Q: What does ML-r²SCAN give for a (210)-oriented surface of orthorhombic TiTcPd6 [Pmm2, orthorhombic]?
A: The surface energy is 1.86 J/m².

Task: estimate the ML-r²SCAN result for a (001)-oriented surface of orthorhombic Li2CuI3 [Cmc21, orthorhombic].
Answer: surface energy 0.13 J/m²

Q: What does ML-r2SCAN+rVV10 give for a (21-31)-oriented surface of rhombohedral CeMo6S8 [R-3, rhombohedral]?
A: The surface energy is 0.91 J/m².

Task: estimate the ML-r²SCAN result for the (101) surface of LaFe2P2 [I4/mmm].
Answer: surface energy 1.26 J/m²